crystal; space group; method; Drude plasma energy ħΩ_p [eV]
Ni₉ScAl₂; P4/mmm, No. 123; ML-r²SCAN; 3.47